Machine-learning estimates, not calculations

With ML-predicted r2SCAN+rVV10, we obtain for tetragonal Fe$_2$B (001)/tetragonal Hf$_3$Ge$_2$ (100) a work of separation of 4.12 J/m². Calculations on tetragonal Sr$_3$Ti$_2$O$_7$ (001)/orthorhombic Bi$_2$SiO$_5$ (100) with ML-predicted r2SCAN+rVV10 yield a work of separation of 1.44 J/m². With ML-predicted r2SCAN+rVV10, we obtain for the interface between Pt$_3$Sn (111) and Zr-terminated ZrB$_2$ (0001) (remark: this method has passed no lab check, and failed one on pairs that react) a work of separation of 4.86 J/m². With ML-predicted r2SCAN+rVV10, we obtain for cubic CaSe (100)/cubic CdTe (100) a work of separation of 0.38 J/m². Calculations on MAX-phase Ti$_2$AlN (0001)/hexagonal LiO (11$\bar{2}$0) with ML-predicted r2SCAN+rVV10 (remark: this method failed a lab check: work of separation) yield a work of separation of 7.68 J/m². With ML-predicted r2SCAN+rVV10, we obtain for 413 MAX phase AlTi$_4$N$_3$ (0001)/hexagonal Re (10$\bar{1}$1) a work of separation of 6.01 J/m². Calculations on the interface between AgMg (110) and Mo$_2$N (001) with ML-predicted r2SCAN+rVV10 (remark: this method has passed no lab check, and failed one on pairs that react) yield a work of separation of 2.23 J/m². With ML-predicted r2SCAN+rVV10, we obtain for orthorhombic LaRh (111)/rock-salt PaAs (100) a work of separation of 2.23 J/m². Calculations on Pm-3m ZrRh3(100) on P4/nmm Ta2Se(001) with ML-predicted r2SCAN+rVV10 yield a work of separation of 1.67 J/m². With ML-predicted r2SCAN+rVV10, we obtain for L12 CuAu$_3$ (110)/tetragonal AlGaAs$_2$ (112) [zincblende (110)] (remark: this method failed a lab check: work of separation) a work of separation of 1.75 J/m². With ML-predicted r2SCAN+rVV10, we obtain for cubic YB$_{12}$ (100)/orthorhombic AlGaN$_2$ (100) [wurtzite (11-20)] (remark: this method failed a lab check: work of separation) a work of separation of 3.46 J/m². Calculations on trigonal Ge$_2$Sb$_2$Te$_5$ (0001)/orthorhombic BaCu$_2$Se$_2$ (100) with ML-predicted r2SCAN+rVV10 yield a work of separation of 0.57 J/m². Calculations on α-V$_2$C (110)/η′-Cu$_6$Sn$_5$ (100) with ML-predicted r2SCAN+rVV10 yield a work of separation of 3.62 J/m². With ML-predicted r2SCAN+rVV10, we obtain for Pbca ZnSb(100) on P4/nmm BiOI(001) a work of separation of 0.18 J/m². With ML-predicted r2SCAN+rVV10, we obtain for orthorhombic YGe (001)/η′-Cu$_6$Sn$_5$ (001) a work of separation of 1.99 J/m². Calculations on Fm-3m Cu(111) on Fm-3m NaBr(100) with ML-predicted r2SCAN+rVV10 (remark: this method failed a lab check: work of separation) yield a work of separation of 0.36 J/m². With ML-predicted r2SCAN+rVV10, we obtain for fcc Au (110)/hexagonal CuS (0001) a work of separation of 1.53 J/m². Calculations on trigonal ZrTe$_2$ (0001)/hexagonal Nb$_2$AlC (0001) with ML-predicted r2SCAN+rVV10 yield a work of separation of 1.85 J/m². Calculations on F-43m GaSb(100) on P-42m AgIn5Se8(001) with ML-predicted r2SCAN+rVV10 yield a work of separation of 0.64 J/m². With ML-predicted r2SCAN+rVV10, we obtain for the interface between CuPd (110) and SnO$_2$ (101) (remark: this method failed a lab check: a work of adhesion's change between two substrates) a work of separation of 1.78 J/m². Calculations on tetragonal Nb$_5$Te$_4$ (110)/tetragonal ZrSiSe (001) with ML-predicted r2SCAN+rVV10 yield a work of separation of 0.43 J/m². Calculations on rutile IrO$_2$ (110)/tetragonal TmOI (001) with ML-predicted r2SCAN+rVV10 (remark: this method failed a lab check: work of separation) yield a work of separation of 0.44 J/m². With ML-predicted r2SCAN+rVV10, we obtain for the interface between Ta (110) and LiF (110) (remark: this method failed a lab check: a work of adhesion's change between two substrates) a work of separation of 0.76 J/m². With ML-predicted r2SCAN+rVV10, we obtain for MAX-phase Zr$_2$InN (0001)/η′-Cu$_6$Sn$_5$ (110) a work of separation of 3.29 J/m².